LaY3S6 [P21/m]
functional: ML-DD-RSH-CAM with spin-orbit coupling
predicted band gap: 2.24 eV

RuIr2Zn [P4/mmm]
functional: ML-r2SCAN
bare plasma frequency ω$_{pl}$: 6.71 eV

Bi [C2/m], dilute Y solute
functional: ML-r²SCAN+rVV10
E$_{sol}$ relative to the pure solute element: -1.32 eV

Cs$_{2}$Zr$_{3}$Se$_{3}$ [Fdd2]
functional: ML-r2SCAN
G: 15.9 GPa

melt-quenched amorphous (Ti$_{0.77}$Te$_{0.23}$)O$_{2}$
functional: ML-r²SCAN+rVV10
remark: a learned potential made the glass
modulus of elasticity: 91 GPa

orthorhombic Gd$_{3}$NbO$_{7}$ (111)/cubic HfO$_{2}$ (111) heterojunction, fit 2
functional: ML-r²SCAN+rVV10 with HSE06 band edges
remark: 4f levels left out
valence band step from the substrate to the film: 0.14 eV

fluorite-type PtIn$_{2}$ (111) contact on cubic InP (110)
functional: ML-r²SCAN+rVV10 with HSE06 band edges
remark: this method failed a lab check
Schottky barrier height for electrons: 0.55 eV

N$_{9}$F$_{14}$BrCl$_{3}$ [P$\bar{1}$]
functional: ML-HSE06
predicted band gap: 1.28 eV

Si$_{6}$Pd$_{5}$Pt$_{10}$ [C2/c]
functional: ML-r2SCAN
electron-phonon resistivity at 300 K: 41.1 uOhm cm

melt-quenched amorphous Al$_{17.6}$Mg$_{8.4}$Si$_{8}$Y$_{6}$O$_{59.9}$
functional: ML-r2SCAN
remark: a learned potential made the glass
zero-frequency dielectric constant: 9.2

BaRh$_{3}$Zn$_{2}$ [P6/mmm]
functional: ML-r2SCAN
bare plasma frequency ω$_{pl}$: 3.92 eV

Ta$_{2}$Al$_{5}$Ge(001) [Cmmm]
functional: ML-r2SCAN
workfunction: 4.21 eV

La$_{6}$CuBi$_{2}$ [P$\bar{6}$2m]
functional: ML-PBEsol+SOC
electron-phonon resistivity at 300 K: 188 uOhm cm

Ba$_{2}$SrGeSe$_{4}$ [P2/m], neutral Ge vacancy, Ge-rich
functional: ML-r²SCAN+rVV10
ΔE$_{f}$: 1.95 eV

Rb$_{2}$Mg$_{2}$Te$_{3}$ [Pnma]
functional: ML-HSE06
optical dielectric constant: 4.46

As$_{2}$Ta$_{3}$S$_{6}$ [P$\bar{6}$2m]
functional: ML-r2SCAN
ΔH$_{f}$: -0.90 eV per atom